Rough figures, taken from calculations and perturbed at random

Within approximate HSE, C incorporated on the Al sublattice paired with Ca incorporated on the Al sublattice in alpha-aluminum(III) oxide is found to have a complex binding energy (neutral defects, positive means attraction) of 4.55 eV.